Estimates, from a fitted model

Columns: ML-estimated bandgap [eV]; ML-estimated bulk modulus [GPa]; ML-estimated high-frequency dielectric constant
InAgOSe, 1.18 69 8.6
Nb$_{0.15}$Mo$_{0.85}$O$_{2}$ [#194], 0.90 220 7.7
KV$_{2}$F$_{7}$, 3.85 56 2.18
CuIn0.9Al0.1Te2, 1.07 44 9.5
NaInS0.86Se1.14 [R-3m], 2.53 45 5.9
MgNb$_{2}$Se$_{6}$, 0.67 45 12.7
Zr$_{0.38}$Ti$_{0.62}$S$_{3}$, 1.29 46 8.5
Mg0.91Sn0.09O, 6.08 150 3.30
DyH$_{4}$NCl$_{4}$, 5.77 22 3.01
KYbGeTe$_{4}$ [#4], 0.78 20 8.3
Hg$_{0.8}$Zn$_{0.2}$Se, 0.40 55 10.4
P$_{4}$Ge$_{3}$, 1.15 52 11.9
EuCu$_{2}$GeTe$_{4}$, 1.02 40 11.7
Ca$_{0.1}$Cd$_{1.9}$P$_{3}$I, 1.81 48 8.6
RbCd$_{2}$BO$_{3}$Cl$_{2}$, 4.89 25 2.51
Sr3N0.92O0.03S0.03Sb, 1.15 51 8.0
Al$_{0.55}$Sc$_{0.45}$N, 4.12 170 5.5
Rb$_{2}$HgSe$_{2}$ [#55], 2.68 18 4.15
CdB$_{4}$S$_{7}$, 3.39 66 6.0
InP$_{0.6}$Sb$_{0.4}$, 0.60 60 12.2
Ca0.04Lu1.96Ge2O7, 5.52 150 3.34
Rb2HgSe2(H2O)2, 2.33 18 3.53
Cd$_{6}$S$_{5}$Cl$_{2}$, 2.36 46 5.1
Sr2LiNb3O10, 3.50 110 4.45
Sr$_{3}$AsN, 1.21 55 7.5
Ho9Cu3Ge3Se22, 1.80 63 7.6
Sr$_{6}$Lu$_{4}$Pb$_{3}$O$_{18}$, 2.84 130 4.08
Ba$_{2}$NdAlO$_{5}$, 5.25 100 3.68
Sr$_{2}$GeO$_{4}$ (strontium orthogermanate) [#62], 5.12 80 3.15
Sb2Te1.94S0.06O, 0.65 36 21.9
Sr14Sn3Bi12, 0.17 34 12.9
MnSi0.94Ge0.06N2, 3.53 180 5.2